Estimates, from a fitted model

# ML-estimated longitudinal sound speed [km/s]; ML-estimated highest phonon frequency [wavenumbers]
Ga2Ru0.92Rh0.08 5.5, 289